A fitted model's guesses for possibly hypothetical materials (not simulated directly).

With ML-DFT-HSE06, we obtain for HoLiSe₂ [P2₁2₁2₁] an electronic dielectric constant of 5.88.
With ML-r2SCAN+rVV10, we obtain for melt-quenched amorphous 37.9Al₂O₃–62.1TeO₂ (mol%) (remark: a learned potential made the glass) an elastic modulus (E) of 75 GPa.